ML estimates for real and hypothetical materials (not simulated directly):

With ML-DFT-r2SCAN, we obtain for the cobalt–platinum anti-site defect pair in CoPtRh$_4$S$_8$ (space group F$\bar{4}$3m) (charge: 0) a ΔE for site exchange of a nearby atom pair of -0.04 eV.
Calculations on the tin–iridium anti-site defect pair in IrScSn (space group P$\bar{6}$2m) (charge: 0) with ML-DFT-r2SCAN yield a ΔE for site exchange of a nearby atom pair of 1.85 eV.
With ML-DFT-r2SCAN, we obtain for the phosphorus–sulfur anti-site defect pair in InPS$_4$ (space group I$\bar{4}$) (charge: 0) a ΔE for site exchange of a nearby atom pair of 4.07 eV.
With ML-DFT-r2SCAN, we obtain for the palladium–nickel anti-site defect pair in NiPdRhZn (space group F$\bar{4}$3m) (charge: 0) a ΔE for site exchange of a nearby atom pair of -0.08 eV.
Calculations on the silver–selenium anti-site defect pair in Ag$_3$GaSe$_4$Sr (space group C2/m) (charge: 0) with ML-r2SCAN+rVV10 yield a ΔE for site exchange of a nearby atom pair of 2.10 eV.
With ML-DFT-r2SCAN, we obtain for the silicon–sulfur anti-site defect pair in SSiY$_2$ (space group R$\bar{3}$m) (charge: 0) a ΔE for site exchange of a nearby atom pair of 0.79 eV.
Calculations on the sulfur–indium anti-site defect pair in InS$_6$Sc$_3$ (space group C2/c) (charge: 0) with ML-DFT-r2SCAN yield a ΔE for site exchange of a nearby atom pair of 3.90 eV.
Calculations on the lanthanum–calcium anti-site defect pair in CaGa$_2$LaPt$_2$ (space group P$\bar{3}$m1) (charge: 0) with ML-DFT-r2SCAN yield a ΔE for site exchange of a nearby atom pair of 0.15 eV.
Calculations on the indium–barium anti-site defect pair in BaIInO$_6$ (space group Cc) (charge: 0) with ML-DFT-r2SCAN yield a ΔE for site exchange of a nearby atom pair of 3.11 eV.
Calculations on Ir and Mn on each other's sites in KMnIrO6 (space group P312) (charge: 0) with ML-r2SCAN+U yield a ΔE for site exchange of a nearby atom pair of 0.32 eV.
Calculations on the lanthanum–palladium anti-site defect pair in La$_5$Pd$_2$Sn (space group I4/mcm) (charge: 0) with ML-DFT-r2SCAN yield a ΔE for site exchange of a nearby atom pair of 1.71 eV.
Calculations on the copper–gallium anti-site defect pair in CuGaInZr (space group Pmmm) (charge: 0) with ML-DFT-r2SCAN yield a ΔE for site exchange of a nearby atom pair of 0.51 eV.